Estimates, from a fitted model

ML-estimated refractive index
Rb2MnBr6 | 2.1
HNO3 | 1.6
Ba2TiSi2S8 | 2.3
hexagonal NaH3AsNO3 (space group No. 173) | 1.6
Zn2H8Te0.7S2.3N2O12 | 1.6
KNbSO6 | 1.8
Tl3SbSe3 | 3.6
Sb3Fe5Se12 | 3.8
Ca3H3In3O14Sb2 | 1.9
CoTa2F12 | 1.5
PbMgP2O7 | 1.8
Pb0.516Cd0.398Sr0.0808Ba0.0043Cl2 (space group Fm-3m) | 2.0
Cd(NH3)2F2 | 1.5
Rb3SbTe3 | 2.2
hexagonal In2B(AsO4)3 (space group No. 176) | 1.7
KNaMoO4 | 1.7
RbCaI3 | 1.8
SnAsF7 | 1.5
Cs3Fe2In2Cl13 | 1.7
SbS | 4.0
thulium aluminium garnet | 1.8
CsMn2F5 | 1.5
Cu0.92Zn0.08As2O4 | 1.9
NbAg3Se4 (space group P-43m) | 2.5
tetragonal H8PdC2Cl4 (space group No. 123) | 1.7
NaNiCl3(Li2O)2 | 1.7
CaMg0.9Fe0.1SiO4 | 1.6
Hg0.25Ba0.75F2 | 1.5
Rb2Zn2S3O12 | 1.6
HO2Y | 1.8
Al2CO5 | 1.7
LiMn6Nb5O19 | 2.2